Approximate values: calculated results with some random noise added.

In the approximate r²SCAN description of Ge migration by the interstitial mechanism in GaN (P63mc, wurtzite, charge +2), the migration barrier (within the (0 0 1) plane) is 0.26 eV.
If approximate HSE is used for diffusion of the S_N-V_N complex in hexagonal boron nitride (+2 charge state) (remark: The guest and the vacancy have formal charges of one sign, so they may repel, and be kept together only by the definition; At the highest saddle the closed shell isn't the lowest electronic state), the resulting migration barrier (in all three dimensions) is 5.83 eV.
Next is Ag migration by the interstitial mechanism in TiO2 (P42/mnm, rutile, charge +1), where approximate HSE puts the migration barrier (along [0 0 1]) at about 0.8 eV.
With exchange and correlation described by approximate r²SCAN, the migration barrier (within the (0 0 1) plane) for diffusion of the Sc_Be-V_Be complex in wurtzite beryllium oxide (-1 charge state) is about 3.03 eV.
The approximate HSE functional places the migration barrier (in all three dimensions) for La diffusing interstitially in rock-salt magnesium oxide (+3 charge state) (remark: In r2SCAN a form with the displaced host atom further from the guest, or the host further rearranged, lies up to 0.9 eV below the lowest compact form; The r2SCAN search in 128 sites also met a path whose top is at only about 2.7 eV) at 4.61 eV.
The approximate r²SCAN value of the migration barrier (in all three dimensions) for Co migration by the vacancy mechanism in Cu (Fm-3m, fcc, on Cu's site, paired with a vacancy of Cu) is 0.33 eV.
